Surrogate-model predictions

We ran ML-HSE06 on N_O–Sn_Hf in monoclinic HfO2 and found that its Eb for (N_O-Sn_Hf)^{3+} formed from N_O^{3+} + Sn_Hf^{0} (positive means attraction) is 0.59 eV.